# Machine-learning estimates for materials that may not exist

Compound & Symmetry & Method & Bandgap difference (lowest direct − fundamental, DD-r2SCANH) [eV] \\
\hline
NaCuAl2Te4 & No. 121 & ML-DD-r2SCANH with spin-orbit coupling & 0.00 \\